Estimates, from a fitted model

# ML-estimated atomic volume [Å³]; ML-estimated enthalpy of formation [eV/atom]; ML-estimated modulus of rigidity [GPa]
Na6Mg2Cr4SO16 | 12.87 -2.2 31.2
SrSc4Bi2O10 | 13.30 -3.0 60
Ca5W2N7 | 15.80 -1.2 44.7
MnNbO4 | 11.48 -2.6 65
RbNi2S2 | 19.69 -0.74 20.3
Nb2Ni3O8 | 10.69 -2.1 70
YbNiF | 14.86 -2.1 43.9
RuH3VS3F6 | 13.61 -1.5 11.1
Sr2CoCuSO3 | 14.62 -2.0 45.5
orthorhombic GdTa3 (Amm2) | 20.9 0.04 45.2
VSi2Ir3 | 13.46 -0.58 106
Na2CoS2O8 | 12.11 -1.8 28.1
Au4P6Rh7 | 14.80 -0.49 60
RbNaH4S2N2O6 | 12.31 -1.2 12.0
Sr5Yb8Cu4O21 | 12.82 -3.0 58
NiSb2H12CI2O11 | 12.55 -1.0 10.8